Estimates for ideal, clean interfaces

| Compound | Method | Remark | Work of separation [J/m²] |
|---|---|---|---|
| hexagonal MgB₂(101̄1)/fcc Co(100) | ML-predicted r²SCAN+rVV10 | - | 3.63 |
| P4/mmm TiAlN2(001) [rock salt (100)] on P63/mmc AgCoO2(10-10) | ML-predicted r²SCAN+rVV10 | this method failed a lab check: work of separation | 2.43 |
| cubic ZnSe(111)A/trigonal ZrSe₂(0001) | ML-predicted r²SCAN+rVV10 | - | 0.37 |
| P-421c Pd4Se(110) on Pnma Ni2Si(101) | ML-predicted r²SCAN+rVV10 | - | 3.72 |
| trigonal Sc₂C(0001)/TaN(112̄0) [P6̄2m] | ML-predicted r²SCAN+rVV10 | - | 4.2 |
| orthorhombic NiSi(111)/half-Heusler YNiSb(110) | ML-predicted r²SCAN+rVV10 | this method failed a lab check: work of separation | 2.69 |
| Al(111) on C(111) (diamond structure) | ML-predicted r²SCAN+rVV10 | this method failed its lab check | 0.78 |
| Sr(001) on SrF2(110) (fluorite structure) | ML-predicted r²SCAN+rVV10 | this method failed a lab check: a work of adhesion's change between two substrates | 0.5 |
| bcc Na(110)/β-Ta₂N(112̄1̄) | ML-predicted r²SCAN+rVV10 | - | 1.19 |
| Ta-terminated Ta₂B(001) covered by Na(110) | ML-predicted r²SCAN+rVV10 | this method has passed no lab check, and failed one on pairs that react | 1.43 |
| Pm-3m SrTl(111) on Pm-3m ThTe(110) | ML-predicted r²SCAN+rVV10 | - | 1.24 |
| Pb(111) on Zr-ended SrZrO3(010) (orthorhombic perovskite structure) | ML-predicted r²SCAN+rVV10 | this method failed a lab check: a work of adhesion's change between two substrates | 0.62 |
| R-3m As(0001) on Pm-3m TiRe(111) | ML-predicted r²SCAN+rVV10 | - | 3.52 |
| oP₁₀-CrB₄(100)/orthorhombic Cu₃Ge(001) | ML-predicted r²SCAN+rVV10 | - | 3.46 |
| tetragonal WSi₂(001)/rutile RuO₂(101) | ML-predicted r²SCAN+rVV10 | - | 3.33 |
| tetragonal Sn(100)/orthorhombic FeAl₆(100) | ML-predicted r²SCAN+rVV10 | - | 1.29 |
| P6/mmm LaZn5(10-10) on I4/mcm Cr5B3(001) | ML-predicted r²SCAN+rVV10 | - | 3.77 |
| Fm-3m Rh(100) on Pnma PdGe(111) | ML-predicted r²SCAN+rVV10 | - | 4.1 |
| Fm-3m Ag(100) on R-3m Cs2O(0001) | ML-predicted r²SCAN+rVV10 | this method failed a lab check: work of separation | 0.44 |
| hexagonal MnAs(101̄0)/cubic GeTe(111) | ML-predicted r²SCAN+rVV10 | this method failed a lab check: work of separation | 0.67 |
| hexagonal Dy(0001)/tetragonal Cr₅B₃(101) | ML-predicted r²SCAN+rVV10 | - | 4.33 |
| cubic FeNi₃(110)/hexagonal MoC(112̄0) | ML-predicted r²SCAN+rVV10 | - | 4.19 |
| 4H-CdBr₂(0001) [4H polytype]/cubic InP(111)B | ML-predicted r²SCAN+rVV10 | - | 0.2 |
| LaAlO₃(101̄4) covered by CuZn(110) | ML-predicted r²SCAN+rVV10 | this method failed a lab check: a work of adhesion's change between two substrates | 1.09 |
| tetragonal TiH₂(101)/cubic K₂Se(111) | ML-predicted r²SCAN+rVV10 | this method failed a lab check: work of separation | 0.31 |
| cubic FeCo(110)/orthorhombic W₂C(010) | ML-predicted r²SCAN+rVV10 | - | 4.61 |
| fcc Pd(100)/hexagonal Zr(101̄1) | ML-predicted r²SCAN+rVV10 | - | 5.28 |
| tetragonal KN₃(112)/tetragonal AgAlSe₂(110) | ML-predicted r²SCAN+rVV10 | - | 0.62 |
| cubic Ni₃Ge(110)/hexagonal Cr₂AlC(0001) | ML-predicted r²SCAN+rVV10 | - | 5.21 |
| rhombohedral HgIn(112̄0)/tetragonal PdHg(101) | ML-predicted r²SCAN+rVV10 | - | 1.62 |
| cubic Ag₂O(110)/tetragonal K₂PdCl₄(001) | ML-predicted r²SCAN+rVV10 | - | 0.84 |
| cubic RuAl(110)/zircon-type ZrSiO₄(100) | ML-predicted r²SCAN+rVV10 | this method failed a lab check: work of separation | 1.07 |